Estimates, from a fitted model

Columns: ML-estimated band gap E_g [electron volts]; ML-estimated high-frequency permittivity
GeTe$_{0.1}$Se$_{0.9}$ 0.9, 22
KCoS2 1.1, 5.8
Sb$_{1.98}$In$_{0.02}$S$_3$ 1.7, 12
PdCl4 (space group Pa-3) 1.4, 5.2
Ba6Ag3.56Sn3.44S16 2.2, 5.8
YIO 4.6, 4.4
Lu$_{0.4}$Er$_{1.6}$MgS$_4$ 3.1, 5.0
Mg$_{0.75}$Sn$_{0.25}$Sb$_2$O$_6$ 3.9, 3.8
Ag1.98Na0.02Se (space group P212121) 0.29, 11
LiAgF$_4$ 2.7, 2.9
RbEr$_2$Ag$_3$Se$_5$ 1.8, 6.7
TlLuO$_2$ 2.5, 5.6
NaAsSe$_{0.25}$S$_{1.75}$ 2.1, 5.4
SrLiPSe$_4$ 2.6, 5.2
Te$_{0.1}$Ir$_{0.67}$Se$_{1.9}$ 0.71, 15
Rb$_3$CaH$_5$ 4.7, 2.8